Compound  Theory  Mass density ρ_m [g/cm³]
a-Te38Se31Ge18Sb13  an ML model of a learned potential  5.0